Estimates, from a fitted model

For each compound: ML-estimated formation enthalpy [eV/at.]; ML-estimated volume per atom [Å³/atom]
LaAsS4: -1.1 25
Co0.3Zn0.7Eu2O4: -2.9 13.6
NdI3O12: -0.80 15.1
La3InCoSe7: -1.6 26
Li2Ho: 0.02 25
NaNiCl3: -1.4 22
Ag8Sn3Bi2Te11: -0.17 30
CrBi: 0.04 22